1. KTlNiF6 (P-31c): ML-r²SCAN+U shifted to the HSE06 gap refractive index for 589 nm light polarised parallel to the c-axis 1.48